Machine-learning estimates, not calculations

- HfN (100) on top of YSb (100): ML-estimated r2SCAN+rVV10 interface separation energy 1.36 J/m2
- Re (0001) on top of Lu2Ti2O7 (100): ML-estimated r2SCAN+rVV10 (remark: this method failed a lab check: work of separation) interface separation energy 1.27 J/m2
- rhombohedral Ga2O3 (01-12) on top of SrMnO3 (110): ML-estimated r2SCAN+rVV10 interface separation energy 1.58 J/m2
- B-ended rhombohedral MoB2-structured MoB2 (0001) with a Ga (010) overlayer: ML-estimated r2SCAN+rVV10 (remark: this method has passed no lab check, and failed one on pairs that react) work of interfacial separation per unit area 2.27 J/m2